Predictions of a model fitted to DFT (not first-principles results).

At the ML-r²SCAN level, a (102) slab of La1 N10 Ta3 Ti3 in #38 shows a surface energy of 1.4 J/m².
At the ML-r²SCAN level, As2 Rh3 Ru1 Sb4 in #10 shows a ρ(300 K) of 41 μΩ·cm.
According to ML-r²SCAN on a learned potential's paths, Co migration by the interstitial mechanism in MnCoSi in Pnma (path: the easiest) has an E_mig of 1.0 eV.
According to ML-HSE, an Al atom occupying a Mg lattice site (Al_Mg) in Mg2 S4 Si1 in #62 (remark: further charges may be stable) has a (+/0) charge transition level above the VBM of 3.4 eV.
According to ML-r²SCAN+rVV10, Ca2 Ga1 Sb1 Se5 in #36 (temperature: 300 K) has a lattice thermal conductivity κ_l in the absence of isotopic disorder of 1.0 W m-1 K-1.
At the ML-r²SCAN+rVV10 level, a (011) slab of In2 S4 Yb1 in #66 shows a surface energy of 0.5 J/m².
At the ML model of a dielectric-dependent hybrid with spin–orbit coupling level, Sr₀.₅Pb₀.₅Sn₀.₅Ti₀.₅O₃/BiAlO₃, coherently strained to (001)-oriented Ca₀.₅Pb₀.₅HfO₃ (remark: this method failed a lab check) shows a valence band offset E_v(Sr₀.₅Pb₀.₅Sn₀.₅Ti₀.₅O₃) − E_v(BiAlO₃) of 0.1 eV.
According to ML-r²SCAN+rVV10, Cu4ZrTe4 in I-42m has an isotopically pure average lattice thermal conductivity at 300 K (r2SCAN, BTE) of 3 W m-1 K-1.